- AgCa<sub>2</sub>Mg<sub>2</sub>O<sub>2</sub>F<sub>5</sub> in I4/mmm: ML-r²SCAN+rVV10 shear modulus 55 GPa
- ZrTaGaSi in P6<sub>3</sub>mc: ML-r2SCAN meta-GGA shear modulus 86 GPa
- NaCa<sub>3</sub>Sn<sub>8</sub>P<sub>8</sub> in P3m1: ML-r2SCAN meta-GGA shear modulus 25.1 GPa
- NaLiV<sub>2</sub>Mo<sub>2</sub>O<sub>12</sub> in P1: ML-r²SCAN+rVV10 shear modulus 39.8 GPa
- HfMn7Al4Ge8 in P321: ML-r2SCAN meta-GGA shear modulus 78 GPa
- Al<sub>7</sub>In<sub>21</sub>FeCo<sub>3</sub> in R-3m: ML-r2SCAN meta-GGA shear modulus 25.7 GPa
- Ag<sub>2</sub>PdCu in P2<sub>1</sub>/m: ML-r2SCAN meta-GGA shear modulus 38.7 GPa
- PrRh2Sn4 in Pnma: ML-r2SCAN meta-GGA shear modulus 47.0 GPa
- MgNi<sub>4</sub>P<sub>3</sub> in P4/mmm: ML-r²SCAN+D4 shear modulus 57 GPa
- Ba<sub>3</sub>Sn<sub>2</sub>Ge<sub>4</sub> in C2/m: ML-r2SCAN meta-GGA shear modulus 24.4 GPa
- Cr<sub>7</sub>NiMo<sub>16</sub>O<sub>32</sub> in P1: ML-r²SCAN+U shear modulus 59 GPa
- Ta6Ti9Be35Ni20Ge5 in P4mm: ML-r2SCAN meta-GGA shear modulus 123 GPa